Estimated by a model fitted to DFT

o-HfO2 (Pca21), Co_i defect directly beside Sr substituting for Hf | ML-predicted HSE06 | neutral binding energy 5.97 eV
C54 TiSi2, substitutional Mo on the Si sublattice diffusing with a Si vacancy | ML-r2SCAN | migration barrier 1.7 eV
tetragonal SrTiO3 (I4/mcm), Na-on-Ti substitution in the first coordination shell of Si on the Sr sublattice | ML-estimated HSE06 (remark: shallow levels aren't counted) | 0/-1 level relative to the VBM 0.79 eV
theta-Al2O3, Ge on Al's site next to Mg on Al's site | estimated HSE06 | binding energy (positive if they attract) (Ge_Al(+1) + Mg_Al(0) → Ge_Al–Mg_Al(+1)) 0.13 eV